Approximate values from a learned model for real and hypothetical materials (not simulated directly)

We ran ML-r2SCAN+rVV10 on Pb7ZrSn8Te16 (C2/m) and found that its plasmonic quality −ε1/ε2 at 633 nm is 0.00.

We ran ML-r²SCAN on Ba16Sr3GaSnAu17 (Amm2) and found that its plasmonic quality −ε1/ε2 at 633 nm is 0.58.

When Ag8RhS8 (Fm-3m) is calculated with ML-r²SCAN, the plasmonic quality −ε1/ε2 at 633 nm is 0.05.

We ran ML-r²SCAN on Co5Ga (Cmmm) and found that its plasmonic quality −ε1/ε2 at 633 nm is 0.48.

We ran ML-r²SCAN on Pd5RuBi2 (I4/mmm) and found that its plasmonic quality −ε1/ε2 at 633 nm is 0.17.

When ZnPd5Ag2 (P-6m2) is calculated with ML-r²SCAN, the plasmonic quality −ε1/ε2 at 633 nm is 0.47.

We ran ML-r²SCAN on Ni6Ge12Pd5Pt10 (Pbam) and found that its plasmonic quality −ε1/ε2 at 633 nm is 0.08.

When La3Al3Zn8Co2Ge12 (R-3m) is calculated with ML-r²SCAN, the plasmonic quality −ε1/ε2 at 633 nm is 0.00.

When ScNiAl (Cmcm) is calculated with ML-r²SCAN, the plasmonic quality −ε1/ε2 at 633 nm is 0.08.

We ran ML-r²SCAN on ZrIrPdGe (P21/m) and found that its plasmonic quality −ε1/ε2 at 633 nm is 0.00.

We ran ML-r²SCAN on Sr2Pt4ZnNb3 (P-4m2) and found that its plasmonic quality −ε1/ε2 at 633 nm is 0.04.

We ran ML-r²SCAN on YNbNi4 (F-43m) and found that its plasmonic quality −ε1/ε2 at 633 nm is 0.37.

We ran ML-r²SCAN on ZnCuPd6Au18 (C2/m) and found that its plasmonic quality −ε1/ε2 at 633 nm is 0.51.

We ran ML-r²SCAN on SrLa3Zn2 (P4/mmm) and found that its plasmonic quality −ε1/ε2 at 633 nm is 0.45.

We ran ML-r²SCAN on CaLaSn4 (Cmcm) and found that its plasmonic quality −ε1/ε2 at 633 nm is 0.33.

When Ga5Ge (Cmmm) is calculated with ML-r²SCAN, the plasmonic quality −ε1/ε2 at 633 nm is 2.08.